Machine-learning estimates for real and hypothetical materials (not first-principles results):

Calculations on K2SbO4 in C2/m with ML-r2SCAN yield a ΔEf of -1.53 eV per atom. With ML-r²SCAN+rVV10, we obtain for CH5FO4PSc in P212121 a ΔEf of -1.80 eV per atom. With ML-r²SCAN+rVV10, we obtain for TlSb in P42/mnm a ΔEf of 0.07 eV per atom. With ML-HSE06, we obtain for In4SnTe3 in I4/mcm a ΔEf of -0.25 eV per atom. With ML-r²SCAN+rVV10, we obtain for NaIn2O6As in P4/mmm a ΔEf of -1.66 eV per atom. Calculations on Al2GaB28 in P1 with ML-r2SCAN yield a ΔEf of -0.03 eV per atom. Calculations on Ir2V2ZrO10 in C2/m with ML-r2SCAN yield a ΔEf of -2.11 eV per atom. With ML-r2SCAN, we obtain for HfZr3Mn4Nb2Si10 in P4/mbm a ΔEf of -0.64 eV per atom.